Approximate values: calculated results with some random noise added.

Approximate r2SCAN (Ansatz, on a learned potential's structure, mesh ang: 32) predicts the mean segregation energy ΔE_seg per point defect for a Σ5(310) grain boundary in Mo with C in hole 1 to be about -2.19 eV.
Property: mean segregation energy ΔE_seg per point defect; system: a Σ17(530) molybdenum grain boundary with oxygen segregated to interstitial site 2; approximate r2SCAN (VASP, on a learned potential's structure, cutoff ev: 450, mesh ang: 32, semicore: True) value: about -2.3 eV.
With the approximate r2SCAN (VASP, on a learned potential's structure, cutoff ev: 450, mesh ang: 32, semicore: True) functional, the mean segregation energy ΔE_seg per point defect for a Σ = 13 (510) boundary in molybdenum with two atoms missing (one from the expanded site, one from the compressed site) works out to -2.87 eV.
Density functional theory with approximate r2SCAN (VASP, on a learned potential's structure, cutoff ev: 450, mesh ang: 32) puts the mean segregation energy ΔE_seg per point defect for the Σ3(112) GB in Cu with interstitial O at site 3 in a 2× supercell at -0.9 eV.
